| compound | space group | theory | result |
|---|---|---|---|
| C5H5Br2N | No. 194 | ML-GW (G₀W₀@r²SCAN) | predicted energy band gap 5.16 eV |
| Y10TiCu2Pd2 | No. 139 | ML-r²SCAN | compression modulus 57 GPa |